Output of a DFT surrogate for real and hypothetical materials.

Task: estimate the ML-DFT (r2SCAN) result for Na3Zr2Ta3Be9Ru5 in P4/nmm.
Answer: ΔE_f -0.31 eV/atom